amorphous SiO2/In3Zr interface; ML-r²SCAN (remark: a learned potential made the glass); rigid work of separation 0.13 J m⁻²
GaSb0.5625As0.4375/AlSb heterostructure, coherently strained to (110)-oriented GaSb; ML-HSE06+SOC (remark: this method failed a lab check); VBO (GaAs0.4375Sb0.5625 relative to AlSb) 0.28 eV
Ru3FeSb9Te3 in No. 4; ML-r²SCAN; K_0 92 GPa
Li2Nb2SeO3 in P3m1, at 300 K; ML-r²SCAN; isotopically pure lattice thermal conductivity 14.0 W/mK
trirutile ZnSb2O6(100)/TiO2(100) (P42/mnm) interface; ML-r2SCAN+rVV10 with HSE06 band edges; VBO (ZnSb2O6 relative to TiO2) -0.57 eV
Th6TaGe3WN8 in No. 139; ML-r²SCAN; plasma frequency ω_p 2.77 eV
In0.3125Ga0.6875P/GaP0.75Sb0.25 on GaP(001); ML-HSE06+SOC (remark: this method failed a lab check); CBO (GaP0.75Sb0.25 relative to In0.3125Ga0.6875P) -0.10 eV
CoNiGe4 (cobalt nickel germanide) in No. 123; ML-HSE; estimated E_g 0.00 eV
AcNiZn2 in Pnma; ML-r²SCAN; K_0 71 GPa
Ba5(AsO4)2(SeO4)Se in No. 6; ML-r²SCAN; rigidity modulus 23.6 GPa
C14H15N3O5S2 in P1; ML-r2SCAN+rVV10; m_h* 9.8 m_0
Ta3NbGe2O14 in No. 119; ML-r2SCAN+rVV10; estimated E_g 2.97 eV